{"compound": "ZnFe₄Si₄NiPt₃", "space_group": "F4̄3m, #216", "method": "ML-r2SCAN", "bulk modulus B0 [GPa]": 175}